Machine-learning estimates, not calculations

Calculations on the Pt₃Si(101̄)/α-W(110) interface with estimated r²SCAN+rVV10 yield a work of interfacial separation of 4.6 J/m^2.
Calculations on the ZnO(112̄0)/Al₄C₃(0001) interface with estimated r²SCAN+rVV10 yield a work of interfacial separation of 1.6 J/m^2.
Calculations on the Ni(100)/LiCl(100) interface with estimated r²SCAN+rVV10 (remark: this method failed a lab check: work of separation) yield a work of interfacial separation of 0.6 J/m^2.
With estimated r²SCAN+rVV10, we obtain for Fd-3m Gd2Ti2O7(110) on F-43m BeS(110) a work of interfacial separation of 1.1 J/m^2.
Calculations on the interface between Os(0001) and RuB₂(210) (ruthenium diboride type) with estimated r²SCAN+rVV10 (remark: this method has passed no lab check, and failed one on pairs that react) yield a work of separation (WoS) of 4.2 J/m^2.
With estimated r²SCAN+rVV10, we obtain for the TaIrTe₄(001)/SrTa₂O₆(101) interface (remark: this method failed a lab check: work of separation) a work of interfacial separation of 0.4 J/m^2.
With estimated r²SCAN+rVV10, we obtain for the Co₂AlSi₂(0001)/NbAs₂(201̄) interface a work of interfacial separation of 1.9 J/m^2.
Calculations on the Rh₂P(110)/CuCl(110) interface with estimated r²SCAN+rVV10 (remark: this method failed a lab check: work of separation) yield a work of interfacial separation of 1.4 J/m^2.
With estimated r²SCAN+rVV10, we obtain for the PtS₂(0001)/V₂MoO₈(010) interface a work of interfacial separation of 0.3 J/m^2.
With estimated r²SCAN+rVV10, we obtain for the SrSn₂As₂(0001)/DyH₂(110) interface a work of interfacial separation of 0.8 J/m^2.
With estimated r²SCAN+rVV10, we obtain for P63/mmc Hf(10-10) on P63/mmc CuS(0001) a work of interfacial separation of 4 J/m^2.
Calculations on P4/nmm BiOBr(001) on Cmme Pb2OClF(111) with estimated r²SCAN+rVV10 yield a work of interfacial separation of 0.2 J/m^2.